Estimates from a network trained on simulations (not first-principles results)

| Compound | Symmetry | Case | Functional | Remark | Transition level above valence band (0/-1) [eV] |
|---|---|---|---|---|---|
| ZrSr24Ge7O40 | Imm2, #44 | hydrogen interstitial defect (H_i) | ML-HSE06 hybrid DFT | further charges may be stable | 3.54 |
| Ca5Si2As6 | Cm, #8 | boron-for-silicon substitution (BSi) | ML-r2SCAN+rVV10 with HSE06 band edges | further charges may be stable | 0.04 |
| LiSbF6 | R-3, #148 | sulfur-for-fluorine substitution (SF) | ML-r2SCAN with HSE06 band edges | further charges may be stable | 6.01 |
| P8O17 | P21/m | Au on P's site | ML-HSE06 hybrid DFT | further charges may be stable | 2.07 |
| AlSr3Sb3 | Cmce, #64 | lithium-for-strontium substitution (LiSr) | ML-HSE06 hybrid DFT | further charges may be stable | 0.05 |
| Zn2BaAs2 | Pnma, #62 | lithium-for-zinc substitution (LiZn) | ML-HSE06 hybrid DFT | further charges may be stable | 0.02 |
| ordered In0.75Ga0.25Sb | P-43m, #215 | magnesium-for-indium substitution (MgIn) | ML-HSE06 hybrid DFT | further charges may be stable | 0.03 |
| Sb2TeSe2 | R3m | Ga on Se's site | ML-HSE06 hybrid DFT | further charges may be stable | 0.22 |
| SrO2 | Pnma, #62 | sulfur-for-oxygen substitution (SO) | ML-r2SCAN with HSE06 band edges | further charges may be stable | 3.63 |
| GaAgSiO4 | I-4, #82 | gallium on the silicon site (GaSi) | ML-r2SCAN with HSE06 band edges | further charges may be stable | 1.70 |
| Bi2W2O9 | P-1 | Nb on W's site | ML-r2SCAN with HSE06 band edges | further charges may be stable | 0.59 |
| Ga2AsP | P-4m2 | Si on P's site | ML-r2SCAN with HSE06 band edges | further charges may be stable | 0.05 |
| ZnCa4O5 | I4/m, #87 | cobalt-for-oxygen substitution (CoO) | ML-HSE06 hybrid DFT | further charges may be stable | 3.42 |
| K2Ca6Si4O15 | P2/c | Au on O's site | ML-HSE06 hybrid DFT | further charges may be stable | 3.62 |
| ordered In0.5Al0.5Sb | R3m, #160 | magnesium-for-indium substitution (MgIn) | ML-HSE06 hybrid DFT | further charges may be stable | 0.03 |
| Ba3CaSi2 | Ibam | Pr on Ba's site | ML-r2SCAN with HSE06 band edges | further charges may be stable; 4f levels left out | 0.53 |
| CuSr4AsS3 | P63/mmc, #194 | sulfur on the strontium site (SSr) | ML-r2SCAN+rVV10 with HSE06 band edges | further charges may be stable | 0.55 |
| LiTaTe2 | P63/mmc | interstitial H | ML-r2SCAN+rVV10 with HSE06 band edges | further charges may be stable | 0.89 |
| C4H6CdN3 | I-42d | N vacancy | ML-r2SCAN+rVV10 with HSE06 band edges | further charges may be stable | 3.91 |
| Mg2CdHgSe4 | I-42m | Hg vacancy | ML-DD-RSH-CAM | further charges may be stable | 1.30 |
| BaSb2O6 | P-31m, #162 | potassium-for-barium substitution (KBa) | ML-r2SCAN with HSE06 band edges | further charges may be stable | 1.22 |
| Ge6TeSeS4 | C2/m, #12 | vacancy on the germanium sublattice (VGe) | ML-r2SCAN+rVV10 with HSE06 band edges | further charges may be stable | 0.00 |
| Mn3Po2Te | Pmmn, #59 | tellurium self-interstitial (Te_i) | ML-r2SCAN with HSE06 band edges | further charges may be stable | 1.10 |
| BaAl2O7B2 | R32, #155 | cadmium-for-boron substitution (CdB) | ML-r2SCAN with HSE06 band edges | further charges may be stable | 2.57 |
| GaZn2TiS4 | I-42m, #121 | nitrogen-for-sulfur substitution (NS) | ML-HSE06 hybrid DFT | further charges may be stable | 0.54 |
| K2SeO3 | P21/c | C on O's site | ML-r2SCAN with HSE06 band edges | further charges may be stable | 3.96 |
| BiLaBa2O6 | C2/m, #12 | gold-for-bismuth substitution (AuBi) | ML-r2SCAN with HSE06 band edges | further charges may be stable | 1.70 |
| AgSbO4H2 | C2/m, #12 | gallium-for-silver substitution (GaAg) | ML-HSE06 hybrid DFT | further charges may be stable | 2.35 |
| ordered In0.75Al0.25Sb | I-42m, #121 | magnesium-for-aluminum substitution (MgAl) | ML-HSE06 hybrid DFT | further charges may be stable | 0.03 |
| NaFePO4 | Pna21 | N on O's site | ML-HSE06 hybrid DFT | further charges may be stable | 1.67 |
| InGaO3 | P63/mmc | C on In's site | ML-HSE06 hybrid DFT | further charges may be stable | 3.62 |
| NaGdSiS4 | P21 | S on Si's site | ML-r2SCAN+rVV10 with HSE06 band edges | further charges may be stable | 1.99 |